Approximate values: calculated results with some random noise added.

When phosphorus interstitial migration in zircon-type HfSiO4 (singly negative) is treated with approximate hybrid DFT (HSE06), the ΔE_m ([0 0 1] direction) is about 1.12 eV.
The approximate DFT (r2SCAN) 3D migration barrier for cobalt interstitial migration in rock salt MgO (net charge 0, unpaired electrons: 1) is about 0.1 eV.
Question: For carbon interstitial migration in monoclinic HfO2 (doubly negative), what is the migration energy barrier E_m parallel to the (1 0 0) plane in approximate DFT (r2SCAN)? Answer: 1.94 eV.
The approximate DFT (r2SCAN) value of the 3D migration barrier for As migration by the interstitial mechanism in CaF2 (Fm-3m, fluorite-type, charge +3) (remark: 3 of the search's elastic bands or relaxations gave no result, which could hide a lower path; r2SCAN's barrier changed by -0.37 eV from the smaller supercell to the larger, so it may not be converged in the cell's size; The lowest form's or the saddle's largest moves, in the smaller cell and then in HSE06, add up to over 0.8 Å, so HSE06's value is less sure) is 2.5 eV.
With exchange and correlation described by approximate hybrid DFT (HSE06), the 3D migration barrier for vanadium interstitial migration in diamond-cubic C (singly positive) is 2.8 eV.
If you need the migration energy barrier E_m parallel to the (0 0 1) plane for indium interstitial migration in wurtzite AlN (singly positive) (remark: r2SCAN's barrier changed by +0.47 eV from the smaller supercell to the larger, so it may not be converged in the cell's size), approximate hybrid DFT (HSE06) gives 0.97 eV.
In the case of sulfur interstitial migration in wurtzite BeO (doubly positive), the ΔE_m ([1 1 0] direction) from approximate hybrid DFT (HSE06) is about 0.62 eV.
This section concerns palladium interstitial migration in corundum Al2O3 (net charge 0), whose migration energy barrier E_m parallel to the (0 0 1) plane in approximate hybrid DFT (HSE06) is about 1.47 eV.
System: lithium interstitial migration in orthorhombic Si2N2O (singly positive); functional: approximate DFT (r2SCAN); ΔE_m ([0 0 1] direction): about 0.22 eV.
Question: For Co migration by the interstitial mechanism in Cu2O (Pn-3m, cuprite, charge 0, unpaired electrons: 3) (remark: The search reached its limit of time before it had tried every likely hop, so a lower path is likelier than usual; Not every hop of the path was converged in the final supercell), what is the 3D migration barrier in approximate hybrid DFT (HSE06)? Answer: about 0.81 eV.
If you need the migration energy barrier E_m parallel to the (0 0 1) plane for vacancy-assisted diffusion of substitutional germanium on aluminum sites in wurtzite AlN (doubly negative), approximate hybrid DFT (HSE06) gives about 2.5 eV.
For a system consisting of Ga migration by the interstitial mechanism in SrTiO3 (I4/mcm, tetragonal, charge +3), the approximate hybrid DFT (HSE06) 3D migration barrier is about 0.2 eV.
What does approximate DFT (r2SCAN) give for the migration energy barrier E_m parallel to the (0 0 1) plane of antimony interstitial migration in rhombohedral TaLiO3 (triply positive)? 4.55 eV.
Approximate hybrid DFT (HSE06) puts the ΔE_m ([0 0 1] direction) for Br migration by the interstitial mechanism in SnO2 (P42/mnm, rutile, charge +1) at 0.6 eV.
Our approximate hybrid DFT (HSE06) estimate of the 3D migration barrier for oxygen interstitial migration in zinc blende GaAs (net charge 0) is 1.92 eV.
If you need the migration energy barrier E_m parallel to the (0 1 0) plane for Sb migration by the interstitial mechanism in HfZrO4 (Pc, ordered ferroelectric, charge +5) (remark: The r2SCAN search in the smaller supercell gave a path whose top lies 0.3 eV above this path's highest saddle in that same cell; In r2SCAN the search met a form with two or more host atoms on other elements' sites, 2.4 eV under the path's top), approximate hybrid DFT (HSE06) gives about 3.17 eV.
With exchange and correlation described by approximate hybrid DFT (HSE06), the migration energy barrier E_m parallel to the (0 0 1) plane for sulfur interstitial migration in 4H-SiC (net charge 0) is 1.34 eV.
Here the 3D migration barrier for Te migration by the vacancy mechanism in AlAs (F-43m, zinc-blende, on As's site, paired with a vacancy of As, charge +2) (remark: The guest and the vacancy have formal charges of one sign, so they may repel, and be kept together only by the definition) is given by approximate hybrid DFT (HSE06) as 2.47 eV.
